Estimates, from a fitted model

Table. ML-estimated a lattice parameter [Angstrom].
Sc3Mn3Ga7Si5 (P63/mmc) | 7.31
Eu0.95Tm0.05Rh5C (R-3m) | 5.545
manganese bismuth sulfide (Mn₃Bi₂S₂) (I2₁3) | 6.61
MgCu4Sn-type YMgNi₄ | 6.74
Na4HN (I41/a) | 7.21
TeAs2 (P-3m1) | 3.964
Ba₄La₄Zn₃PtO₁₅ (P6₃mc) | 10.11
RbAs3F10 (P63) | 8.84
RbTlF6 (R-3) | 8.03
Pd₁.₀₁₂₅Mn₀.₉₇₅Te₀.₉₁₁₂Pb₀.₁₀₁₃ (F4̄3m) | 7.27
europium silver oxide (EuAgO) (P6/mmm) | 4.908
EuCu₄In₈ intermetallic (I4/mmm) | 9.47
Ti6NiSb2 (P-62m) | 7.50
Mn₀.₂₉Hf₀.₇₁ intermetallic (P6₃/mmc) | 7.36
CeSiC (P4/nmm) | 3.927
P₄H₄BrNO₆ (P6/mmm) | 7.41